# Surrogate-model predictions (not calculations)

crystal & method & remark & result \\
\hline
Ga₀.₀₆₂₅In₀.₉₃₇₅As/Zn₀.₇₅Mg₀.₂₅S₀.₄₃₇₅Te₀.₅₆₂₅ heterostructure on a (110) InP substrate & ML-HSE06 + spin-orbit coupling & this method failed a lab check & valence band step from Zn₀.₇₅Mg₀.₂₅S₀.₄₃₇₅Te₀.₅₆₂₅ to In₀.₉₃₇₅Ga₀.₀₆₂₅As 0.73 eV \\
GaSb/In₀.₉₃₇₅Ga₀.₀₆₂₅As₀.₈₇₅P₀.₁₂₅ heterostructure on a (001) GaAs substrate & ML-HSE06 + spin-orbit coupling & this method failed a lab check & valence band step from In₀.₉₃₇₅Ga₀.₀₆₂₅As₀.₈₇₅P₀.₁₂₅ to GaSb 0.87 eV \\
Ga₀.₄₃₇₅In₀.₅₆₂₅P/AlAs₀.₆₈₇₅P₀.₁₈₇₅Sb₀.₁₂₅ heterostructure on a (001) GaAs substrate & ML-HSE06 + spin-orbit coupling & this method failed a lab check & valence band step from AlAs₀.₆₈₇₅P₀.₁₈₇₅Sb₀.₁₂₅ to In₀.₅₆₂₅Ga₀.₄₃₇₅P -0.13 eV \\
Cd₀.₆₈₇₅Hg₀.₃₁₂₅Te/Mg₀.₅₆₂₅Zn₀.₄₃₇₅Te heterostructure on a (001) In₀.₃₇₅Ga₀.₆₂₅Sb substrate & ML-HSE06 + spin-orbit coupling & this method failed a lab check & valence band step from Zn₀.₄₃₇₅Mg₀.₅₆₂₅Te to Hg₀.₃₁₂₅Cd₀.₆₈₇₅Te 0.65 eV \\
GaAs/In₀.₃₇₅Ga₀.₆₂₅As₀.₁₂₅P₀.₈₇₅ heterostructure on a (110) Si₀.₂₅Ge₀.₇₅ substrate & ML-HSE06 + spin-orbit coupling & this method failed a lab check & valence band step from In₀.₃₇₅Ga₀.₆₂₅As₀.₁₂₅P₀.₈₇₅ to GaAs 0.40 eV \\
Ge₀.₆₈₇₅Si₀.₃₁₂₅/Sn heterostructure on a (001) Si₀.₅Ge₀.₅ substrate & ML-HSE06 + spin-orbit coupling & this method failed a lab check & valence band step from Sn to Si₀.₃₁₂₅Ge₀.₆₈₇₅ -0.41 eV \\
GaSb₀.₆₈₇₅As₀.₃₁₂₅/GaSb heterostructure on a (001) InP substrate & ML-HSE06 + spin-orbit coupling & this method failed a lab check & valence band step from GaSb to GaAs₀.₃₁₂₅Sb₀.₆₈₇₅ -0.27 eV \\
In₀.₃₇₅Al₀.₅₆₂₅Ga₀.₀₆₂₅P/Ga₀.₉₃₇₅Al₀.₀₆₂₅As heterostructure on a (001) GaAs substrate & ML-HSE06 + spin-orbit coupling & this method failed a lab check & valence band step from Al₀.₀₆₂₅Ga₀.₉₃₇₅As to In₀.₃₇₅Al₀.₅₆₂₅Ga₀.₀₆₂₅P -0.74 eV \\
In0.25Al0.75N/In0.1875Ga0.8125N on AlN(0001) & ML-HSE06 + spin-orbit coupling & this method failed a lab check & valence band step from In₀.₁₈₇₅Ga₀.₈₁₂₅N to In₀.₂₅Al₀.₇₅N -0.43 eV \\
Ga₀.₃₇₅In₀.₆₂₅As/Ga₀.₄₃₇₅Al₀.₅₆₂₅As heterostructure on a (110) InP substrate & ML-HSE06 + spin-orbit coupling & this method failed a lab check & valence band step from Al₀.₅₆₂₅Ga₀.₄₃₇₅As to In₀.₆₂₅Ga₀.₃₇₅As 0.21 eV \\
In₀.₆₈₇₅Al₀.₁₈₇₅Ga₀.₁₂₅As/GaSb₀.₈₇₅As₀.₁₂₅ heterostructure on a (110) GaSb substrate & ML-HSE06 + spin-orbit coupling & this method failed a lab check & valence band step from GaAs₀.₁₂₅Sb₀.₈₇₅ to In₀.₆₈₇₅Al₀.₁₈₇₅Ga₀.₁₂₅As -0.58 eV \\
Ge₀.₆₂₅Si₀.₃₇₅/Sn₀.₁₂₅Ge₀.₈₇₅ heterostructure on a (110) GaAs substrate & ML-HSE06 + spin-orbit coupling & this method failed a lab check & valence band step from Ge₀.₈₇₅Sn₀.₁₂₅ to Si₀.₃₇₅Ge₀.₆₂₅ -0.52 eV \\
Si0.03125Ge0.96875/Al0.9375Ga0.0625As on GaP0.625Sb0.375(001) & ML-HSE06 + spin-orbit coupling & this method failed a lab check & valence band step from Al₀.₉₃₇₅Ga₀.₀₆₂₅As to Si₀.₀₃₁₂₅Ge₀.₉₆₈₇₅ 1.17 eV \\
Ga₀.₉₃₇₅Al₀.₀₆₂₅N/Ga₀.₇₅In₀.₂₅N heterostructure on a (0001) Al₀.₆₂₅Ga₀.₃₇₅N substrate & ML-HSE06 + spin-orbit coupling & this method failed a lab check & valence band step from In₀.₂₅Ga₀.₇₅N to Al₀.₀₆₂₅Ga₀.₉₃₇₅N -0.37 eV \\
Ga₀.₅₆₂₅Al₀.₄₃₇₅As/Al₀.₆₈₇₅Ga₀.₃₁₂₅As₀.₉₃₇₅P₀.₀₆₂₅ heterostructure on a (001) AlAs₀.₈₇₅Sb₀.₁₂₅ substrate & ML-HSE06 + spin-orbit coupling & this method failed a lab check & valence band step from Al₀.₆₈₇₅Ga₀.₃₁₂₅As₀.₉₃₇₅P₀.₀₆₂₅ to Al₀.₄₃₇₅Ga₀.₅₆₂₅As 0.16 eV \\
GaAs/Al₀.₅Ga₀.₅As₀.₈₁₂₅Sb₀.₁₈₇₅ heterostructure on a (110) GaAs substrate & ML-HSE06 + spin-orbit coupling & this method failed a lab check & valence band step from Al₀.₅Ga₀.₅As₀.₈₁₂₅Sb₀.₁₈₇₅ to GaAs -0.07 eV \\
Ga₀.₃₁₂₅In₀.₆₈₇₅As/In₀.₃₇₅Ga₀.₆₂₅As₀.₈₁₂₅Sb₀.₁₈₇₅ heterostructure on a (001) In₀.₁₂₅Al₀.₈₇₅Sb substrate & ML-HSE06 + spin-orbit coupling & this method failed a lab check & valence band step from In₀.₃₇₅Ga₀.₆₂₅As₀.₈₁₂₅Sb₀.₁₈₇₅ to In₀.₆₈₇₅Ga₀.₃₁₂₅As -0.19 eV \\
Al₀.₅Ga₀.₅P₀.₅₆₂₅Sb₀.₄₃₇₅/Sb heterostructure on a (001) ZnSe substrate & ML-HSE06 + spin-orbit coupling & this method failed a lab check & valence band step from Sb to Al₀.₅Ga₀.₅P₀.₅₆₂₅Sb₀.₄₃₇₅ -0.78 eV \\
In0.0625Ga0.9375N/Cd0.125Zn0.875O on GaN(10−10) & ML-HSE06 + spin-orbit coupling & this method failed a lab check & valence band step from Cd₀.₁₂₅Zn₀.₈₇₅O to In₀.₀₆₂₅Ga₀.₉₃₇₅N -0.09 eV \\
GaAs/In₀.₃₁₂₅Al₀.₁₂₅Ga₀.₅₆₂₅As heterostructure on a (001) GaAs substrate & ML-HSE06 + spin-orbit coupling & this method failed a lab check & valence band step from In₀.₃₁₂₅Al₀.₁₂₅Ga₀.₅₆₂₅As to GaAs -0.06 eV \\
Al0.625Ga0.375N/Mg0.25Cd0.125Zn0.625O on Al0.25Ga0.75N(0001) & ML-HSE06 + spin-orbit coupling & this method failed a lab check & valence band step from Mg₀.₂₅Cd₀.₁₂₅Zn₀.₆₂₅O to Al₀.₆₂₅Ga₀.₃₇₅N -0.34 eV \\
In₀.₃₁₂₅Al₀.₅₆₂₅Ga₀.₁₂₅N/In₀.₀₆₂₅Al₀.₃₁₂₅Ga₀.₆₂₅N heterostructure on a (0001) Al₀.₁₈₇₅Ga₀.₈₁₂₅N substrate & ML-HSE06 + spin-orbit coupling & this method failed a lab check & valence band step from In₀.₀₆₂₅Al₀.₃₁₂₅Ga₀.₆₂₅N to In₀.₃₁₂₅Al₀.₅₆₂₅Ga₀.₁₂₅N 0.19 eV \\
MgS/GaAs0.5Sb0.5 on Ge(110) & ML-HSE06 + spin-orbit coupling & this method failed a lab check & valence band step from GaAs₀.₅Sb₀.₅ to MgS -2.49 eV \\
GaSb₀.₈₁₂₅As₀.₁₈₇₅/In₀.₈₁₂₅Ga₀.₁₈₇₅As₀.₈₇₅Sb₀.₁₂₅ heterostructure on a (001) GaSb substrate & ML-HSE06 + spin-orbit coupling & this method failed a lab check & valence band step from In₀.₈₁₂₅Ga₀.₁₈₇₅As₀.₈₇₅Sb₀.₁₂₅ to GaAs₀.₁₈₇₅Sb₀.₈₁₂₅ 0.38 eV \\